| Compound | Space group | Method | Result |
|---|---|---|---|
| Hf<sub>2</sub>Ni<sub>2</sub>InBi | I-42d | ML-r2SCAN shifted to the HSE06 gap | refractive index at 589 nm 4.6 |
| AgMn<sub>2</sub>AsO<sub>4</sub> | Pmma | ML-r2SCAN+U | predicted gap slope with log volume 1.5 eV |
| YPd<sub>4</sub>As<sub>2</sub> | P4<sub>2</sub>/mnm | ML-r2SCAN | resistivity times mean free path along worst axis 22 ×10⁻¹⁶ Ω m² |
| Ba6CaHf(BO3)6 | I-4 | ML-r2SCAN | electron polaron binding 241 meV |